At the ML-DFT-r2SCAN level, MoTa2Ti4 [P-1] shows a compression modulus of 148 GPa.

At the ML-r2SCAN+rVV10 with HSE06 band edges level, I4/mmm Ca2ZnN2(001) on P-3m1 CaCd2Sb2(0001) shows a valence band offset (Ca2ZnN2 relative to CaCd2Sb2) of -0.6 eV.

At the ML-r2SCAN+rVV10 level, the Au(111)/arsenene monolayer junction shows an energy per unit area to separate the interface into unrelaxed slabs of 0.8 J/m².

At the ML-r2SCAN+rVV10 level, amorphous Hf70Si19Nb11 oxide (remark: a learned potential made the glass) shows an E-modulus of 120 GPa.

According to an ML model of a learned potential, 40.8La2O3–52.1SiO2–7TiO2 glass (mol%) has a ρ of 5.0 g/cm³.

According to ML-DFT-r2SCAN, Bi6MoO18Ti3 [P1] has an estimated band gap of 2.4 eV.

According to ML-r2SCAN+rVV10 with HSE06 band edges, rhombohedral NaInSe2(10-11) with a rhombohedral Ba3As2O8(0001) overlayer has a valence band offset (Ba3As2O8 relative to NaInSe2) of -0.7 eV.

At the ML-HSE06+SOC level, CdS0.3125Se0.6875/In0.1875Ga0.8125Sb on GaSb(110) (remark: this method failed a lab check) shows a conduction band offset (In0.1875Ga0.8125Sb relative to CdS0.3125Se0.6875) of 0.6 eV.

According to ML-DFT-r2SCAN, the (102) surface plane of AcAgSe2 [P2_1/c] has an E_vac − E_VBM of 4.9 eV.

At the ML-r2SCAN with HSE06's shift level, Ge42Si13Se24Te21 glass (remark: a learned potential made the glass; this method failed a lab check) shows an estimated band gap energy by the Tauc method of 0.7 eV.

According to ML-DFT-r2SCAN, a neutral vacancy on the tungsten sublattice (v(W)) in Mo10Pd3Ti2V2W4 [I4/mmm] (under tungsten-rich conditions) has a ΔEf of 3.1 eV.

At the ML-HSE06+SOC level, GaAs0.625P0.125Sb0.25/ZnS0.4375Te0.5625 on Ge(001) (remark: this method failed a lab check) shows a conduction band offset (ZnS0.4375Te0.5625 relative to GaAs0.625P0.125Sb0.25) of 0.4 eV.